ML-r2SCAN+rVV10 gives the point defect v(I)⁰ in I₆LaRb₃ [P2₁/c] (iodine chemical potential at its upper limit) an E_form of 3.36 eV. ML-r²SCAN predicts that the point defect Va(Be)⁰ in BeMn₂Pd₂TiV₉ [P4/mmm] (beryllium chemical potential at its upper limit) has an E_form of 2.21 eV. ML-r²SCAN predicts that the point defect v(O)⁰ in dipotassium trimolybdate (K₂Mo₃O₁₀) [C2/c] (oxygen chemical potential at its upper limit) has an E_form of 3.50 eV. ML-r²SCAN predicts that the point defect v(Rh)⁰ in NdRh₂Sn₂ [P4/nmm] (rhodium chemical potential at its upper limit) has an E_form of 1.17 eV. ML-r²SCAN predicts that the point defect v(C)⁰ in CGeY₃ [Cmcm] (carbon chemical potential at its upper limit) has an E_form of 1.43 eV. ML-r2SCAN+rVV10 gives the point defect v(Si)⁰ in Se₈SiTm₃Y₄ [R3̄m] (silicon chemical potential at its upper limit) an E_form of 2.55 eV. ML-r2SCAN+rVV10 predicts that the point defect v(Cu)⁰ in CuKPtTe₃ [Cmcm] (copper chemical potential at its upper limit) has an E_form of 0.58 eV. ML-r²SCAN predicts that the point defect v(Pd)⁰ in Al₂Ni₃PdTi₂ [P4̄m2] (palladium chemical potential at its upper limit) has an E_form of 1.43 eV. ML-r²SCAN predicts that the point defect v(Se)⁰ in NaPaSe₂ [R3̄m] (selenium chemical potential at its upper limit) has an E_form of 4.59 eV. ML-PBEsol predicts that a neutral Al vacancy in Y2Al [P63/mmc] (Al-rich) has an E_form of 2.36 eV. ML-r2SCAN+U gives a neutral O vacancy in CrAs2O6 [P-31m] (O-rich) an E_form of 3.70 eV. ML-r²SCAN predicts that the point defect v(Ni)⁰ in AgAs₂Ni [P3̄m1] (nickel chemical potential at its upper limit) has an E_form of 1.21 eV. ML-r2SCAN+rVV10 predicts that the point defect v(S)⁰ in Ge₂STe₂ [Fdd2] (sulfur chemical potential at its upper limit) has an E_form of 1.39 eV. ML-r2SCAN+rVV10 predicts that the point defect v(S)⁰ in Ag₄S₅Sb [P6̄m2] (sulfur chemical potential at its upper limit) has an E_form of 0.37 eV. ML-r²SCAN predicts that the point defect v(B)⁰ in B₃CHf₃ [Cmcm] (boron chemical potential at its upper limit) has an E_form of 2.44 eV. ML-r²SCAN predicts that a neutral Fe vacancy in Fe6Ti2Al [C2/m] (Fe-rich) has an E_form of 1.77 eV. ML-r²SCAN gives a neutral N vacancy in LaNiZnN [P4/nmm] (N-rich) an E_form of 2.29 eV. ML-r2SCAN+rVV10 gives a neutral Ag vacancy in AgMg2GaTe4 [I-42m] (Ag-rich) an E_form of 1.00 eV. ML-r²SCAN gives the point defect Va(Ag)⁰ in Ag₆Cu₄Se₁₅V₅ [P1̄] (silver chemical potential at its upper limit) an E_form of 0.43 eV. ML-r2SCAN+rVV10 gives a neutral Se vacancy in Cd14SnSe16 [Cm] (Se-rich) an E_form of 1.74 eV. ML-r²SCAN predicts that a neutral Mg vacancy in MgCo3Al2 [P4/mmm] (Mg-rich) has an E_form of 2.12 eV. ML-r²SCAN predicts that the point defect v(Ni)⁰ in Co₄FeNi₃ [I4/mmm] (nickel chemical potential at its upper limit) has an E_form of 1.84 eV. ML-r2SCAN+rVV10 predicts that the point defect v(Ge)⁰ in GePtY [Pmmn] (germanium chemical potential at its upper limit) has an E_form of 2.58 eV. ML-r²SCAN gives a neutral Ca vacancy in CaAlNbO5 [C2/c] (Ca-rich) an E_form of 10.58 eV.